Estimated by a model fitted to DFT

hafnon (hafnium silicate), pair made of Fe at an interstitial site and H at an interstitial site by estimated hybrid DFT (HSE06) (remark: shallow levels aren't counted) => (5+/4+) charge transition level below the CBM 7.19 eV
cubic diamond (carbon), pair made of substitutional Mg and Mn at an interstitial site by ML-predicted hybrid DFT (HSE06) => association energy (positive = bound) for Mg_C[0] + Mn_i[2+] → (Mg_C–Mn_i)[2+] 4.09 eV